Crystal, Space group, Theory, Result
Ge2Ir5MgPtSn7Sr, #25, ML-r²SCAN, ΔHf -0.4 eV per atom
Al2CrMg6Pd6Rh, #47, ML-r²SCAN, plasma energy 4.0 eV